{"compound": "MgPdSeO6", "space_group": "I-42d", "method": "ML-DFT-r2SCAN", "bulk modulus B0 [GPa]": 150}
{"compound": "Ca3Mg2Cd3Ni2O10", "space_group": "Immm", "method": "ML-r²SCAN+U", "bulk modulus B0 [GPa]": 144}
{"compound": "La4Y8AlNi6", "space_group": "P4/mmm", "method": "ML-DFT-r2SCAN", "bulk modulus B0 [GPa]": 55}
{"compound": "In2Ga3O7", "space_group": "P4/mmm", "method": "ML-DFT-r2SCAN", "bulk modulus B0 [GPa]": 164}
{"compound": "Sc11Pt4Al9", "space_group": "Cmmm", "method": "ML-DFT-r2SCAN", "bulk modulus B0 [GPa]": 100}
{"compound": "Mg3Al3Zn5Ni3Ge6", "space_group": "Cm", "method": "ML-DFT-r2SCAN", "bulk modulus B0 [GPa]": 90}
{"compound": "VTa7", "space_group": "P4/mmm", "method": "ML-DFT-r2SCAN", "bulk modulus B0 [GPa]": 194}
{"compound": "Cs12Mg2CdI18", "space_group": "Pn-3", "method": "ML-DFT-r2SCAN", "bulk modulus B0 [GPa]": 10.5}
{"compound": "Y3Ir2Ti", "space_group": "P4/mmm", "method": "ML-DFT-r2SCAN", "bulk modulus B0 [GPa]": 97}
{"compound": "Na2Li2TcSnBr6Cl6", "space_group": "R-3", "method": "ML-r²SCAN+rVV10", "bulk modulus B0 [GPa]": 18.2}
{"compound": "Sc8Ag3GeSbP3", "space_group": "Pm", "method": "ML-DFT-r2SCAN", "bulk modulus B0 [GPa]": 88}
{"compound": "GdZrSi2Ni2Pd", "space_group": "P-6m2", "method": "ML-DFT-r2SCAN", "bulk modulus B0 [GPa]": 148}